Crystal & Space group & System & Functional & Remark & Result \\
\hline
I-4 ZnIn2Se4(100) on Pnma Sn2S3(001) & - & - & ML-r²SCAN+rVV10 with HSE06 band edges & - & ΔE$_{v}$ (film relative to the substrate) -1.01 eV \\
monoclinic calcium metasilicate & P2/m, No. 10 & (Si_Ca + Ca_Si) defect complex, charge: 0 & ML-r2SCAN & - & site-exchange energy for two neighboring atoms 5.18 eV \\
amorphous SiO$_{2}$/HfO$_{2}$ gate stack with 50% Ho–50% Lu oxide dipole layer & - & - & ML-r2SCAN & a learned potential made the glass; this method failed a lab check; the HfO2 is largely crystalline & ΔV$_{th}$ -0.287 V \\
orthorhombic CuRu$_{4}$Ta$_{3}$ & Pmmm, No. 47 & - & ML-r2SCAN & without LO-TO splitting & maximum zone-center phonon frequency (no LO-TO splitting) 255 cm^-1 \\
trigonal CoInLi$_{2}$O$_{4}$(10$\bar{1}$0) surface & P$\bar{3}$m1, No. 164 & - & ML-r2SCAN & - & E$_{vac}$ − E$_{VBM}$ 4.55 eV \\
Y2O3 & C2/m & C on O's site, in the growth that favours it most & ML-r²SCAN with HSE06 band edges & further charges may be stable & midgap formation energy 2.96 eV \\
O-terminated diamond(111)–erbium monosilicide interface & - & - & ML-r2SCAN & - & interface energy per unit area -5.92 J/m² \\
hexagonal lutetium borate & P$\bar{6}$2c, No. 190 & - & ML-r2SCAN & - & modulus of rigidity (G) 60 GPa \\